Machine-learning estimates, not calculations

crystal  theory  remark  work of separation [J/m²]
CuAu(101) on Mo2N(001) (anti-anatase structure)  ML-predicted r²SCAN+rVV10  this method has passed no lab check, and failed one on pairs that react  2.8
Td-TaIrTe$_{4}$(001)/tetragonal InGaSb$_{2}$(100) [zincblende (110)] interface  ML-predicted r²SCAN+rVV10  this method failed a lab check: work of separation  0.3
anti-ThCr2Si2-type La$_{2}$BiO$_{2}$(103)/tetragonal Ta$_{2}$Si(101) interface  ML-predicted r²SCAN+rVV10  -  1.9
Ni(001) deposited on litharge-type SnO(001)  ML-predicted r²SCAN+rVV10  this method failed a lab check: a work of adhesion's change between two substrates  2.1
orthorhombic Sb$_{2}$Se$_{3}$(100)/tetragonal AlInAs$_{2}$(100) [zincblende (110)] interface  ML-predicted r²SCAN+rVV10  -  0.5
Pt(001) deposited on Ru-ended caesium chloride-type RuSi(111)  ML-predicted r²SCAN+rVV10  this method has passed no lab check, and failed one on pairs that react  4
AuCu3-type TmIn$_{3}$(110)/tetragonal ZrSiS(001) interface  ML-predicted r²SCAN+rVV10  -  1.1
Mg(0001) deposited on orthorhombic perovskite-type CaSnO$_{3}$(001)  ML-predicted r²SCAN+rVV10  this method failed a lab check: a work of adhesion's change between two substrates  3.1
fluorite-type NiSi$_{2}$(110)/tetragonal NbAs(103) interface  ML-predicted r²SCAN+rVV10  -  1.7
Ni(001) on Ta-ended TaB2(0001) (aluminium diboride structure)  ML-predicted r²SCAN+rVV10  this method has passed no lab check, and failed one on pairs that react  5.4
Re(0001) deposited on orthorhombic perovskite-type SrHfO$_{3}$(001)  ML-predicted r²SCAN+rVV10  this method failed a lab check: a work of adhesion's change between two substrates  1.6
L12 ThRh$_{3}$(111)/hexagonal AuSn(0001) interface  ML-predicted r²SCAN+rVV10  -  2.8
P21/m Ta2Se3(10-1) on P63/mmc Tl(10-11)  ML-predicted r²SCAN+rVV10  -  0.6
R-3m PdCoO2(0001) on Pm-3n Nb3Pt(111)  ML-predicted r²SCAN+rVV10  -  5.2
I4/mmm TiAl3(101) on I4/mcm Ta5Ge3(110)  ML-predicted r²SCAN+rVV10  -  4.3
Pm-3m NbIr3(100) on Fd-3m YPt2(110)  ML-predicted r²SCAN+rVV10  -  4.2